ML estimates for real and hypothetical materials.

ML-r²SCAN run on Pd8Ag4Al3 [Pc] finished: states at Fermi level = 0.28 per eV per atom
ML-r²SCAN run on Re2Ga5CrGe2 [P4/mmm] finished: states at Fermi level = 0.28 per eV per atom